Within ML-r2SCAN, a single Ir ↔ Sb site swap in IrSbS (No. 198) (charge: 0) is found to have an antisite pair formation energy (nearby sites) of 5.52 eV.
Zr and Ga on each other's sites in Zr5InGa2 (I4/mcm) (charge: 0) was studied in ML-r2SCAN, where its antisite pair formation energy (nearby sites) equals 1.93 eV.